Estimated by a model fitted to DFT

Crystal	Space group	System	Theory	Result
monoclinic HfO2	-	B on Hf's site next to Y on Hf's site	estimated HSE06	binding energy of the -3 complex -0.09 eV
beta-Si3N4	P63/m	nearest-neighbor pair of a Sc atom occupying a Si site and a Ca atom occupying a Si site	surrogate HSE06	binding energy of the 0 complex 0.91 eV